# ML estimates for known or invented materials (not simulated directly)

[ML-r²SCAN] Re3Si (R-3c), (10-14) surface: electron work function = 4.72 eV
[ML-GGA-PBEsol] Pm4C2O (Fmm2): bulk resistivity at room temperature = 85 μΩ·cm
[ML-r²SCAN with HSE06's shift] amorphous Al68Si20Ta12 oxide (remark: a learned potential made the glass; this method failed a lab check): predicted Tauc band gap = 5.32 eV
[ML-r²SCAN+rVV10] non-crystalline Ge34Si19Te15S32 (at.%) (remark: a learned potential made the glass): Young's modulus of elasticity = 29.7 GPa
[ML-r²SCAN] Sc4BN5 (Cmcm), (001) surface plane: IP = 4.45 eV
[ML-r²SCAN with HSE06 band edges] clinopyroxene CaMnGe2O6, Ca_Mn center, defect formation energy minimized over growth conditions (remark: further charges may be stable): midgap formation energy = 0.30 eV
[ML-r²SCAN] diamond(110) contacted by Sc2Sb: specific interface energy γi = 3.01 J m⁻²
[ML-r²SCAN with HSE06 band edges] Ag2BeSnS4 (I-4), Ga_Be center (remark: further charges may be stable): charge-state transition level (0/1+) referenced to the VBM = 2.01 eV
[ML-r²SCAN] Cs2LiIn3F12 (R-3m): conduction-band effective mass = 0.61 m0
[ML-r²SCAN] YPd2Zn2 (P21/m): predicted E_gap = 0.00 eV
[an ML model of a dielectric-dependent hybrid + SOC] Y0.5Bi0.5Al0.75Sc0.25O3/lanthanum scandate heterostructure, (001) orientation, at the in-plane lattice constant of SrTiO3 (remark: this method failed a lab check): VBO (Y0.5Bi0.5Al0.75Sc0.25O3 relative to LaScO3) = 0.78 eV
[ML-r²SCAN+rVV10] Ba2PtGaN (P21/m): predicted E_gap = 0.00 eV